Surrogate-model predictions

estimated r2SCAN+rVV10 gives nickel monosilicide (111) grown on Cu2CdSnTe4 (001) (remark: this method failed a lab check: work of separation) an ideal work of separation of 1.5 J/m2.